According to ML-r²SCAN+rVV10, Rh(001) on top of B-terminated ZrB₂(0001) (remark: this method failed a lab check) has a contact angle of 29 degrees.

According to ML-r²SCAN shifted to the HSE06 gap, Cs₂Sb₄O₁₁ (C2/m) has an efficiency of an ideal solar cell 0.5 μm thick by direct absorption of 0.0 %.

According to ML-r2SCAN meta-GGA, CsTaAl₄O₈ (P3₁) has a distance to the next conduction band of 0.28 eV.

At the ML-r²SCAN with HSE06 band edges level, FeCo₂Si/c-BN(001) (remark: this method failed a lab check) shows a hole barrier of 2.68 eV.

According to ML-r²SCAN+rVV10 shifted to the HSE06 gap, K₃YI₆ (C2) has an efficiency of an ideal solar cell 0.5 μm thick by direct absorption of 0.0 %.

According to ML-r2SCAN meta-GGA, Cs₄PbO₄ (P-1) has an electron Frohlich coupling of 3.28.

According to ML-r²SCAN+rVV10, NiInSb2 (P2/m) has an interband ε2 (0.75 eV) of 53.

According to ML-r2SCAN meta-GGA, Nb₂Sb₃Mo (Imma) has a colour CIELAB (L*) of 76.8.

According to ML-r²SCAN shifted to the HSE06 gap, BaMn₂TeO₈ (C2/m) has a refractive index at long wavelengths of 1.99.

According to ML-r2SCAN meta-GGA, Cu₂ZrSe₃ (Cmc2₁) (300 K) has a frequency below which heat is carried (90%) of 71.6 cm-1.

According to ML-r²SCAN shifted to the HSE06 gap, Ca₂ZnHf₂O₇ (P-42₁m) has a refractive index at 589 nm (along c) of 1.94.

According to ML-r2SCAN meta-GGA, Hf₃TaRu₂ (P4/mmm) has a widest phonon gap of 0 cm-1.

According to ML-r2SCAN meta-GGA, SrIrGe (Pnma) has a states at Fermi level of 0.503 per eV per atom.

At the ML-r2SCAN meta-GGA level, Cr₇RhF₁₂ (P-1) shows a predicted least direct gap of 0.56 eV.

At the ML-r2SCAN meta-GGA level, the (10-1) surface of CuGeF₆ (P-1) (from the bulk band edges) shows an electron affinity of 6.70 eV.

According to ML-DFT (PBEsol), RhGa₃ (P6/mmm) has a states at Fermi level of 0.280 per eV per atom.

At the ML-r2SCAN meta-GGA level, Y2ScZnCo2 (Pnma) shows a magnetisation of 0.003 T.

According to ML-r²SCAN+rVV10, orthorhombic Cu₂GeTe₃(010) deposited on cubic Laves phase LuIr₂(111) has a contact potential of 0.62 eV.

At the ML-r2SCAN meta-GGA level, CdTiO3 (R3m) shows an electronic polarisability of 8.1 Å³ per formula unit.

At the ML-r²SCAN shifted to the HSE06 gap level, TmBi₂O₄Br (P4/mmm) shows a refractive index at 589 nm (across c) of 2.39.

According to ML-r2SCAN meta-GGA, Ag₃Rh₂Zn (Cmmm) has an elastic constant (C11) of 202 GPa.

At the ML-r2SCAN meta-GGA level, ScMg₂AlB₈ (P6/mmm) shows a reflectance (633 nm) of 44.6 %.

At the ML-r2SCAN meta-GGA level, Cs₃Al₄Ge₈Bi₂Sb₃ (Imm2) (300 K) shows a lattice thermal conductivity of 1.59 W/(m K).

According to ML-r2SCAN meta-GGA, Cu₂MnSnSe₂S₂ (C2) has a Debye temperature of 263 K.

According to ML-r2SCAN meta-GGA, Sc₁₂AlSi₅ (Immm) has a resistivity times mean free path of 44.2 ×10⁻¹⁶ Ω m².

According to ML-r2SCAN meta-GGA, MgRh₂Sb (I4/mmm) has a states at Fermi level with spin-orbit coupling of 0.289 per eV per atom.

At the ML-r²SCAN+rVV10 shifted to the HSE06 gap level, Rb₂YNpS₄ (P2/m) shows a birefringence at long wavelengths of 0.259.

According to ML-r²SCAN+rVV10, AcLa2Tl3TeSe8 (Cm) has an elastic constant (C33) of 56 GPa.

At the ML-r2SCAN meta-GGA level, Au8In2Al (Immm) shows a sunlight absorbed by an opaque piece of 24.3 %.

According to ML-r²SCAN+rVV10, Al8SbP7 (F-43m) (at 300 K) has a heat capacity weighted anharmonic linewidth percent of frequency of 0.33.

According to ML-r2SCAN meta-GGA, Ga5Si9Te6Ir12Au8 (P312) has an interband ε2 (1.5 eV) of 17.0.

At the ML-r²SCAN+rVV10 level, Sr₄EuNi₂BiRh (Cmcm) shows a spin polarisation of current of -8 %.